At the ML-HSE06+D3 level, Ho2Sn3S6 (C2/m) (remark: 4f levels left out) shows a predicted least direct gap of 1.5 eV. According to ML-HSE06, Sn2O(SbO4)2 (Pnma) has a predicted least direct gap of 2.4 eV.